Rough figures, taken from calculations and perturbed at random.

Entry for Ge in place of Al or In at the interface of In0.5Al0.5As on InP(001) (1.43×10¹⁴ per cm²): approximate HSE06 dopant energy on the In lattice site in the second In0.5Al0.5As atomic layer from the interface, relative to the primary interface site = about -0.05 eV.
When La2O2S(01-11) on Sr2Si(001) is treated with approximate r2SCAN+rVV10 with HSE06 band edges, the Ev(La2O2S) - Ev(Sr2Si) is -2.80 eV.
The segregation energy with respect to a bulk site obtained with approximate r2SCAN (Ansatz, unrelaxed) for S in a void of the film (site 3, with 3 Ti, 1 Ge and 3 Si as neighbours) at a contact of amorphous Ti0.50(Si,Ge)0.50 on Si0.5Ge0.5, sample 10 is about 2.33 eV.
With approximate r2SCAN with HSE06 band edges, the barrier height ΦBn for NiSi2 on Si(001), with segregated Er (remark: this method failed its lab check; 4f levels left out) is about 0.17 eV.
Method: approximate HSE06; property: association energy for neutral defects (isolated defects minus complex); structure: an O–Re defect pair (O_S–Re_W) in tungstenite (tungsten disulfide) (P63/mmc, hexagonal) (remark: the donor level of Re_W is probably too deep); value: about 0.18 eV.
The table lists the approximate r2SCAN+rVV10 with HSE06 band edges Ev(MoTe2) - Ev(PbBi2Te4) for PbBi2Te4/MoTe2 bilayer (remark: unreliable, as it has next to no gap; this method failed a lab check: barrier for holes) as 0.0 eV.
Estimated Ec(MoTeS) - Ec(WSeTe) for MoTeS/WSeTe bilayer (remark: unreliable, as it has next to no gap) (approximate r2SCAN+rVV10 with HSE06 band edges): about -1.19 eV.
Method: approximate r²SCAN; property: E_seg (from bulk Si); structure: substitutional Tl on Ge or Si sites at the Ge/Si(110) interface (0.8×10¹⁴ per cm²); value: about -0.3 eV.
Within approximate r2SCAN+rVV10 with HSE06 band edges, the Ec(MgGeAs2) - Ec(SmSF) for MgGeAs2(001) on SmSF(001) (remark: 4f levels left out) comes to 0.9 eV.
For a system consisting of C on N's site next to Hf on Al's site in wurtzite AlN (P63mc), the approximate HSE06 ε(0/-) − Ev is 5.51 eV.
[approximate HSE06] The migration energy (Em) for three-dimensional transport for vacancy-mediated Hf diffusion on the Al sublattice in aluminum arsenide (AlAs) (F-43m, cubic, zinc-blende, q=-2) is 2.0 eV.
As for N hopping between interstitial positions in hafnium silicate (HfSiO4) (I41/amd, tetragonal, zircon-type, q=-3), the upper bound to the energy barrier for migration in three dimensions with approximate r²SCAN comes out at about 1.64 eV.
For a N–Sc defect pair (N_O–Sc_Hf) in m-hafnium oxide (remark: the host may rearrange around N_O(+3)), the approximate r²SCAN association energy for N_O^3+ + Sc_Hf^- → (N_O-Sc_Hf)^2+ (isolated defects minus complex) is 1.36 eV.
The approximate HSE06 association energy for neutral defects (isolated defects minus complex) for a Ca–Mg defect pair (Ca_Hf–Mg_Hf) in monoclinic hafnium oxide (remark: the host may rearrange around Ca_Hf–Mg_Hf(0); the host may rearrange around Ca_Hf(0)) is about 1.33 eV.
The Ec(PdSe2) - Ec(MoTeS) that approximate r2SCAN+rVV10 with HSE06 band edges assigns to PdSe2/MoTeS bilayer is about 0.95 eV.
Within approximate HSE06, the association energy for neutral defects (isolated defects minus complex) for a Ti–N defect pair (Ti_Si–N_i) in 4H-silicon carbide (P63mc, hexagonal) (remark: Ti_Si–N_i can rearrange into a lower defect; N_i can rearrange into a lower defect) comes to 1.6 eV.
Next is a Hf–Nb defect pair (Hf_Zr–Nb_Zr) in m-zirconia, where approximate PBE0 puts the ε(0/-) − Ev at about 4.54 eV.
The approximate HSE06 functional places the association energy for neutral defects (isolated defects minus complex) for an O–vacancy defect pair (O_P–V_P) in zinc-blende indium phosphide (F-43m, cubic) (remark: the host may rearrange around O_P–v_P(0)) at about 1.43 eV.
